perovskite GdScO$_{3}$(100) on top of post-perovskite CaPtO$_{3}$(001) / ML-r2SCAN+rVV10 (remark: this method failed a lab check) / ideal work of separation (W$_{sep}$) 1.96 J/m²
I4/mmm Ba3In2O6(001) on Pnma Sb2S3(101), fit 3 / ML-r2SCAN+rVV10 (remark: this method failed a lab check) / ideal work of separation (W$_{sep}$) 0.52 J/m²
hexagonal Mg(0001) on top of rhombohedral GaF$_{3}$(10$\bar{1}$4) / ML-r2SCAN+rVV10 (remark: this method failed a lab check) / ideal work of separation (W$_{sep}$) 1.88 J/m²
bcc Li(100) on top of trigonal TiS$_{2}$(0001) / ML-r2SCAN+rVV10 (remark: this method failed a lab check) / ideal work of separation (W$_{sep}$) 2.10 J/m²
cubic HfO$_{2}$(111) on top of tetragonal SnO$_{2}$(110) / ML-r2SCAN+rVV10 (remark: this method failed a lab check) / ideal work of separation (W$_{sep}$) 1.67 J/m²
cubic RhSi(110) on top of tetragonal Si$_{3}$Ge(112) [diamond structure (110)] / ML-r2SCAN+rVV10 (remark: this method failed a lab check) / ideal work of separation (W$_{sep}$) 2.33 J/m²
fcc Au(111) on top of Chevrel-phase Mo$_{3}$Te$_{4}$(10$\bar{1}$1) / ML-r2SCAN+rVV10 (remark: this method failed a lab check) / ideal work of separation (W$_{sep}$) 1.01 J/m²
trigonal MgBr$_{2}$(0001) on top of monoclinic Ga$_{4}$GeO$_{8}$(001) / ML-r2SCAN+rVV10 (remark: this method failed a lab check) / ideal work of separation (W$_{sep}$) 0.19 J/m²
Pnma GeSe(001) on P4/nmm WO3(001) / ML-r2SCAN+rVV10 (remark: this method failed a lab check) / ideal work of separation (W$_{sep}$) 0.38 J/m²
Fdd2 Sr3P4(100) on Cmc21 Ag2GeS3(110), fit 2 / ML-r2SCAN+rVV10 (remark: this method failed a lab check) / ideal work of separation (W$_{sep}$) 1.13 J/m²
hexagonal Hf$_{5}$Si$_{3}$(10$\bar{1}$0) on top of tetragonal SrWO$_{4}$(001) / ML-r2SCAN+rVV10 (remark: this method failed a lab check) / ideal work of separation (W$_{sep}$) 2.11 J/m²
Fm-3m Rh(110) on I4/m Ti5Se4(110) / ML-r2SCAN+rVV10 (remark: this method failed a lab check) / ideal work of separation (W$_{sep}$) 2.77 J/m²